Estimates, from a fitted model

Columns: ML-estimated atomic volume [Å^3]; ML-estimated enthalpy of formation [eV/atom]
Pu2Si4Cl2O11: 14.73, -3.09
Ba3UO6 (P2_1, #4): 18.13, -3.35
Sr3AgUS6: 24.6, -1.85
Na8ThW6O24: 14.43, -2.42
K2Th3W7O38: 17.09, -2.12
UP2H2TiO9: 12.26, -2.60
LiUTaO6: 13.18, -3.07
Th4SeO4: 18.45, -3.23